Please note that all values here are machine-learned estimates of the indicated method's results, not actual calculations or measurements. Some random noise has been added.

With the surrogate HSE06 functional, the binding energy (cost of moving the two defects far apart, all species neutral) for silicon with substitutional Ta sitting right next to an extra Zn atom between lattice sites works out to 2.0 eV.
In the case of a complex of a vacancy left by a missing Ga atom and Pd at an interstitial site at nearest-neighbour separation in GaN (P63mc), the neutral binding energy (referenced to the two isolated neutral defects, positive if pairing is favoured) from surrogate HSE06 is 7.56 eV.
The surrogate r2SCAN result for the segregation energy (minimum dopant energy over interface sites minus its energy within the semiconductor) of an interface between amorphous Nb0.9Ti0.1O2.45 and SiGe(001) containing a single Pd interstitial (remark: an idealized interface; a learned potential made the glass) is about -0.5 eV.
The surrogate r2SCAN value of the segregation energy per atom (most stable interface position minus a position inside the semiconductor) for a single O interstitial at the Si(111) face beneath a layer of W5Si3 (remark: an idealized interface) is -0.5 eV.
The value we adopt for the surrogate r2SCAN interfacial work of separation of a layer of K(110) on a substrate of TaN(110) (rock salt structure) with 0.83 ML of F sandwiched between them (remark: not checked against measurements) is about 1.09 J/m².
As for an extra Co atom between lattice sites at the NiSi/SiGe(110) interface (remark: an idealized interface), the segregation energy (negative when the best interface site is more stable than a site inside the semiconductor) with surrogate r2SCAN comes out at -1.7 eV.
Based on surrogate HSE06, the pair binding energy for In occupying one Al site in the first coordination shell of a single Ru atom replacing Al in zinc-blende AlAs (remark: all defects neutral) is estimated at 0.6 eV.
The entry for ZrN(001) (rock salt structure) coated with Sn(100), with 8.6 atoms of H per square nanometre at the boundary (remark: this method has passed no lab check, and failed one on pairs that react) records the surrogate r2SCAN+rVV10 interfacial work of separation (both surfaces relaxed, impurity retained by the one that binds it more strongly) as 1.1 J/m2.
